Estimated by a model fitted to DFT

## Cs2O(10-14) [R-3m] on ZnAl2O4(100) [Fd-3m]
surrogate r2SCAN+rVV10 results
interface separation energy: 1.8 J/m²

## Bi(0001)/B-ended YB2(0001) (aluminium diboride structure)
surrogate r2SCAN+rVV10 results
remark: this method has passed no lab check, and failed one on pairs that react
work of interfacial separation per unit area: 1.44 J/m²